* MgIr2 on diamond(001): ML-DFT (r2SCAN) energy per unit interface area 4.1 J/m2
* La3YAl12 (Cmcm), neutral Y vacancy, Y-rich: ML-DFT (r2SCAN) formation enthalpy 3.0 eV
* Zr6FeAl2/BeTe(110) Schottky junction: ML-DFT (r2SCAN) energy per unit interface area 0.2 J/m2
* Pnma BeAl2O4(010) on P-4m2 AlGaAs2(100) [zincblende (110)]: ML-r2SCAN+rVV10 (remark: this method failed a lab check) interfacial work of separation 1.1 J/m2
* Ca2Pt2Rh3 (No. 12): ML-DFT (r2SCAN) bulk modulus 134 GPa
* Ge/In0.5625Ga0.4375P on GaAs(001): ML-HSE06 + SOC (remark: this method failed a lab check) ΔEv (Ge relative to In0.5625Ga0.4375P) 1.0 eV
* Nb3Ta4Ti (No. 31): ML-DFT (r2SCAN) plasma energy ħω_p 5.5 eV
* GaAs–In0.875Ga0.125As0.8125P0.1875 heterointerface, (001) orientation, at the in-plane lattice constant of GaAs: ML-HSE06 + SOC (remark: this method failed a lab check) ΔEv (GaAs relative to In0.875Ga0.125As0.8125P0.1875) -0.2 eV
* Ag16BeGe8Se32Zn7 (No. 7), (010) surface plane: ML-DFT (r2SCAN) ΔE_ads(NH3) at the r²SCAN level -1.1 eV
* C6Na3O12Rh (No. 166): ML-DFT (r2SCAN) (remark: without LO-TO splitting) top zone-centre optical mode 1719 cm^-1
* amorphous Hf-Na-Ti-Mg-O (cation ratio Hf:Na:Ti:Mg = 65:16:10:9): ML-r2SCAN+rVV10 (remark: a learned potential made the glass) formation energy E_f -3.5 eV atom⁻¹
* Sc4C (R-3m): ML-DFT (r2SCAN) ΔEf -0.3 eV atom⁻¹
* Au2La2PtSn3 (No. 8): ML-r2SCAN+rVV10 shear modulus 35 GPa
* Br5CdPa (No. 63): ML-r2SCAN+rVV10 effective mass (holes) 14 m₀
* AuYZn (No. 62): ML-DFT (r2SCAN) shear modulus 27 GPa
* IrO24Sc7Sm8 (No. 2): ML-hybrid DFT (HSE06) ΔEf -3.5 eV atom⁻¹
* 1L WSSe (S side down)/Ru(10-11): ML-r2SCAN+rVV10 with HSE06 band edges (remark: this method failed a lab check) Schottky barrier Φn 0.7 eV
* rankinite (Ca3O7Si2), Pt_i center: an ML model of the study of a defect (r2SCAN, against HSE06's band edges) (remark: further charges may be stable) defect formation energy at mid-gap under the most favorable growth conditions 3.7 eV
* amorphous SiO2/HfO2 interface modified by an oxide layer of 50 at.% Ce and 50 at.% V on a cation basis: ML-DFT (r2SCAN) (remark: a learned potential made the glass; this method failed a lab check; the HfO2 is largely crystalline) threshold voltage shift -0.44 V
* Y5Ru2Au (I4/mcm), neutral Au vacancy, Au-rich: ML-DFT (r2SCAN) formation enthalpy 2.7 eV
* Fm-3m YB12(100) on R-3c Al6Ge5(11-20): ML-r2SCAN+rVV10 with HSE06 band edges (remark: this method failed a lab check) Schottky barrier Φn 0.6 eV
* R-3c Al2O3(0001) with an I4/mmm In(101) overlayer, lattice match 3: ML-r2SCAN+rVV10 with HSE06 band edges (remark: this method failed a lab check) Schottky barrier Φn 4.6 eV
* InxGa1−xAs (x = 0.25)–In0.1875Al0.8125As0.125Sb0.875 heterointerface, (001) orientation, at the in-plane lattice constant of GaAs: ML-HSE06 + SOC (remark: this method failed a lab check) ΔEv (In0.25Ga0.75As relative to In0.1875Al0.8125As0.125Sb0.875) -0.7 eV
* Ru3Sb2Ti (No. 31), (120) surface plane: ML-DFT (r2SCAN) surface formation energy 1.4 J/m2
* Au7Mg (No. 229), neutral V_Au center, Au-rich: ML-DFT (r2SCAN) formation enthalpy 0.4 eV
* amorphous In36Al23Se21P20 oxide: ML-DFT (r2SCAN) (remark: a learned potential made the glass) static k value 9
* amorphous Se58Ta27Y15 oxide: ML-DFT (r2SCAN) (remark: a learned potential made the glass) predicted E_gap (incl. tail states) 3.3 eV
* F-43m InSb(110)/F-43m InAs(110) heterointerface: ML-r2SCAN+rVV10 with HSE06 band edges ΔEv (InSb relative to InAs) 0.4 eV
* Pm-3m SrTiO3(100) on Cmcm ZrSi2(010): ML-r2SCAN+rVV10 (remark: this method failed a lab check) interfacial work of separation 2.5 J/m2
* La2MnO6Os (No. 12): ML-hybrid DFT (HSE06) predicted band gap 1.5 eV
* CrRb2S2 (No. 71): ML-hybrid DFT (HSE06) predicted band gap 2.7 eV
* Pm-3m TiIr3(100) on Fdd2 Sr3As4(110): ML-r2SCAN+rVV10 (remark: this method failed a lab check) interfacial work of separation 2.7 J/m2